Surrogate-model predictions

With ML-HSE, we obtain for the Re_Zr–Y_Zr pair in HfZrO4 (Pc, #7) (an ordered alloy) a complex binding energy (positive if bound) for Re_Zr^{+2} + Y_Zr^{-1} ⇌ (Re_Zr–Y_Zr)^{+1} of 0.39 eV.